Ca2LaSc in P4mm by ML-r2SCAN → elastic constant (C44) 20.5 GPa